# A fitted model's guesses for real and hypothetical materials (not simulated directly)

ML-GGA-PBEsol predicts that the (0001) surface of Zr2NaNi2 [R-3m] has a surface energy of 0.3 J/m2.
ML-r²SCAN predicts that Lu<sub>2</sub>Cu<sub>6</sub>Th<sub>2</sub>O<sub>6</sub>S<sub>7</sub> (0001) [P3m1] has a surface energy of 0.5 J/m2.
ML-r²SCAN gives BeGa<sub>2</sub>S<sub>4</sub> (112) [I-4] a surface energy of 0.7 J/m2.
ML-r²SCAN gives ζ-Fe<sub>2</sub>C (110) a surface energy of 2.1 J/m2.